Surrogate-model predictions

We ran ML-r2SCAN+rVV10 on gold(100) on a thorium monotelluride (110) substrate and found that its work of interfacial separation is 2.4 J m-2. When Im-3m Li(100) on Fm-3m HfN(100) is calculated with ML-r2SCAN+rVV10, the work of interfacial separation is 1.5 J m-2.